Approximate values from a learned model for materials that may not exist.

Calculations on the GaSb0.4375As0.5625–Al0.6875Ga0.3125As0.5Sb0.5 heterointerface on a (001) InAs substrate with ML-HSE06+SOC (remark: this method failed a lab check) yield an electron barrier from the first layer into the second of 0.68 eV.

Calculations on In0.5625Al0.4375As0.4375P0.5625/In0.5625Al0.125Ga0.3125As0.5P0.5 on AlAs(001) with ML-HSE06+SOC (remark: this method failed a lab check) yield an electron barrier from the first layer into the second of -0.32 eV.

Calculations on the Ge0.15625Si0.84375–Mg0.875Hg0.125S heterointerface on a (001) Si0.375Ge0.625 substrate with ML-HSE06+SOC (remark: this method failed a lab check) yield an electron barrier from the first layer into the second of 0.35 eV.

With ML-HSE06+SOC, we obtain for Al0.5625Ga0.4375As0.375Sb0.625/In0.5Ga0.5As0.8125P0.1875 on InP(001) (remark: this method failed a lab check) an electron barrier from the first layer into the second of -0.93 eV.

Calculations on the Al0.375In0.625Sb–Ga0.8125In0.1875Sb heterointerface on a (001) In0.25Al0.75Sb substrate with ML-HSE06+SOC (remark: this method failed a lab check) yield an electron barrier from the first layer into the second of -0.47 eV.

With ML-HSE06+SOC, we obtain for the Al0.25Ga0.75As0.5Sb0.5–Al0.4375In0.5625P heterointerface on a (001) In0.9375Ga0.0625P substrate (remark: this method failed a lab check) an electron barrier from the first layer into the second of -0.05 eV.

Calculations on the In0.625Ga0.375As0.6875P0.3125–In0.6875Ga0.3125As0.5P0.5 heterointerface on a (001) InP substrate with ML-HSE06+SOC (remark: this method failed a lab check) yield an electron barrier from the first layer into the second of 0.06 eV.

Calculations on the InP0.375Sb0.625–Al0.4375Ga0.5625As0.9375Sb0.0625 heterointerface on a (001) GaAs substrate with ML-HSE06+SOC (remark: this method failed a lab check) yield an electron barrier from the first layer into the second of 0.68 eV.

Calculations on the In0.5625Al0.4375As0.9375P0.0625–AlSb0.875As0.125 heterointerface on a (001) InAs substrate with ML-HSE06+SOC (remark: this method failed a lab check) yield an electron barrier from the first layer into the second of 0.80 eV.

Calculations on the MgS–Mg0.9375Hg0.0625S heterointerface on a (110) MgTe substrate with ML-HSE06+SOC (remark: this method failed a lab check) yield an electron barrier from the first layer into the second of -0.37 eV.

With ML-HSE06+SOC, we obtain for AlAs0.25P0.3125Sb0.4375/Al0.5Ga0.5As0.5Sb0.5 on InP(001) (remark: this method failed a lab check) an electron barrier from the first layer into the second of 0.32 eV.

Calculations on AlAs0.0625P0.9375/In0.25Ga0.75Sb on GaAs(001) with ML-HSE06+SOC (remark: this method failed a lab check) yield an electron barrier from the first layer into the second of 0.30 eV.

With ML-HSE06+SOC, we obtain for the In0.375Al0.125Ga0.5As0.9375P0.0625–Hg0.5Zn0.375Mg0.125S heterointerface on a (001) GaAs substrate (remark: this method failed a lab check) an electron barrier from the first layer into the second of -0.57 eV.

Calculations on the Zn0.5Mg0.5S0.375Se0.625–Al0.875In0.125P heterointerface on a (110) GaAs substrate with ML-HSE06+SOC (remark: this method failed a lab check) yield an electron barrier from the first layer into the second of -0.19 eV.

Calculations on MgS/In0.625Al0.375P on AlP(110) with ML-HSE06+SOC (remark: this method failed a lab check) yield an electron barrier from the first layer into the second of -0.42 eV.

Calculations on In0.8125Ga0.1875As0.6875Sb0.3125/Zn0.1875Cd0.8125Se on In0.9375Al0.0625As(001) with ML-HSE06+SOC (remark: this method failed a lab check) yield an electron barrier from the first layer into the second of 0.20 eV.

With ML-HSE06+SOC, we obtain for the Ge0.1875Si0.8125–Si heterointerface on a (001) InP substrate (remark: this method failed a lab check) an electron barrier from the first layer into the second of -0.08 eV.

With ML-HSE06+SOC, we obtain for the Al0.9375In0.0625N–Ga0.6875Al0.3125N heterointerface on a (0001) GaN substrate (remark: this method failed a lab check) an electron barrier from the first layer into the second of -0.64 eV.

Calculations on the Ge0.25Si0.75–Al0.3125Ga0.6875As0.5625P0.4375 heterointerface on a (110) GaAs substrate with ML-HSE06+SOC (remark: this method failed a lab check) yield an electron barrier from the first layer into the second of 0.53 eV.

With ML-HSE06+SOC, we obtain for the Ge0.96875Si0.03125–Ga0.25Al0.75As heterointerface on a (001) GaAs substrate (remark: this method failed a lab check) an electron barrier from the first layer into the second of 0.13 eV.

With ML-HSE06+SOC, we obtain for Si0.375Ge0.625/Si0.34375Ge0.625Sn0.03125 on Si0.25Ge0.75(001) (remark: this method failed a lab check) an electron barrier from the first layer into the second of 0.08 eV.

Calculations on the Ga0.6875In0.3125As–GaSb0.125As0.875 heterointerface on a (001) Al0.9375Ga0.0625As0.4375Sb0.5625 substrate with ML-HSE06+SOC (remark: this method failed a lab check) yield an electron barrier from the first layer into the second of 0.15 eV.

Calculations on the AlSb0.1875As0.8125–Ga0.8125In0.1875As heterointerface on a (001) GaAs substrate with ML-HSE06+SOC (remark: this method failed a lab check) yield an electron barrier from the first layer into the second of -0.22 eV.

Calculations on the Ge–Al0.75In0.25P heterointerface on a (001) Si0.0625Ge0.9375 substrate with ML-HSE06+SOC (remark: this method failed a lab check) yield an electron barrier from the first layer into the second of -0.17 eV.

Calculations on the In0.125Al0.875As0.9375Sb0.0625–In0.625Al0.1875Ga0.1875As heterointerface on a (001) InP substrate with ML-HSE06+SOC (remark: this method failed a lab check) yield an electron barrier from the first layer into the second of -0.61 eV.

Calculations on In0.5625Ga0.4375As0.625P0.375/InP on Zn0.25Cd0.75Se(001) with ML-HSE06+SOC (remark: this method failed a lab check) yield an electron barrier from the first layer into the second of 0.17 eV.

Calculations on AlAs/In0.4375Al0.5625As0.9375Sb0.0625 on GaAs(001) with ML-HSE06+SOC (remark: this method failed a lab check) yield an electron barrier from the first layer into the second of 0.02 eV.

With ML-HSE06+SOC, we obtain for GaAs/In0.1875Al0.25Ga0.5625As on GaAs(001) (remark: this method failed a lab check) an electron barrier from the first layer into the second of 0.06 eV.

Calculations on the Al0.625Ga0.375As0.1875P0.8125–AlP heterointerface on a (001) Al0.8125Ga0.1875P substrate with ML-HSE06+SOC (remark: this method failed a lab check) yield an electron barrier from the first layer into the second of -0.24 eV.

With ML-HSE06+SOC, we obtain for Zn0.875Cd0.125Se0.3125Te0.6875/Cd0.1875Mg0.8125Se on GaAs(110) (remark: this method failed a lab check) an electron barrier from the first layer into the second of -0.15 eV.

Calculations on the In0.1875Al0.8125As0.4375P0.5625–Zn0.5Mg0.5S0.5Se0.5 heterointerface on a (001) GaAs substrate with ML-HSE06+SOC (remark: this method failed a lab check) yield an electron barrier from the first layer into the second of 0.14 eV.

With ML-HSE06+SOC, we obtain for the In0.375Al0.0625Ga0.5625P–Al0.6875In0.3125P heterointerface on a (110) InP substrate (remark: this method failed a lab check) an electron barrier from the first layer into the second of 0.19 eV.